Values estimated by a neural network for materials that may not exist.

Calculations on Pa-3 PtP2(110) on R-3m CsICl2(12-32) with ML-r2SCAN+rVV10 with HSE06 band edges yield a valence offset (film less substrate) of 0.77 eV. With ML-r2SCAN+rVV10 with HSE06 band edges, we obtain for an orthorhombic LaLuO3(100)/rhombohedral MoS2(0001) junction a valence offset (film less substrate) of -0.90 eV. Calculations on a cubic CdSe(111)A/orthorhombic NdRhO3(100) junction with ML-r2SCAN+rVV10 with HSE06 band edges (remark: 4f levels left out) yield a valence offset (film less substrate) of -0.05 eV. Calculations on a cubic PbS(100)/spinel ZnCr2O4(110) junction with ML-r2SCAN+rVV10 with HSE06 band edges yield a valence offset (film less substrate) of 1.81 eV. Calculations on a cubic Y2O3(110)/orthorhombic Ca2Si(001) junction with ML-r2SCAN+rVV10 with HSE06 band edges yield a valence offset (film less substrate) of -4.60 eV. With ML-r2SCAN+rVV10 with HSE06 band edges, we obtain for a hexagonal BeO(0001)A/C-type Lu2O3(100) junction a valence offset (film less substrate) of -1.19 eV. Calculations on a tetragonal ZnGeP2(110)/double perovskite Ca3WO6(001) junction, fit 4 with ML-r2SCAN+rVV10 with HSE06 band edges yield a valence offset (film less substrate) of 3.01 eV. Calculations on a defect chalcopyrite ZnIn2Se4(100)/monoclinic SrBi2O4(100) junction with ML-r2SCAN+rVV10 with HSE06 band edges yield a valence offset (film less substrate) of -0.96 eV. With ML-r2SCAN+rVV10 with HSE06 band edges, we obtain for a tetragonal Ga2Te5(121)/tetragonal ZnSiAs2(110) junction a valence offset (film less substrate) of -0.37 eV. With ML-r2SCAN+rVV10 with HSE06 band edges, we obtain for a tetragonal Cu2HgSiTe4(110)/orthorhombic SrGd2O4(001) junction (remark: 4f levels left out) a valence offset (film less substrate) of 2.10 eV. With ML-r2SCAN+rVV10 with HSE06 band edges, we obtain for a corundum-type Cr2O3(01-12)/cubic BN(111)B junction a valence offset (film less substrate) of -1.27 eV. Calculations on Fm-3m KF(100) on I-43d Sc4C3(110) with ML-r2SCAN+rVV10 with HSE06 band edges yield a valence offset (film less substrate) of -6.99 eV.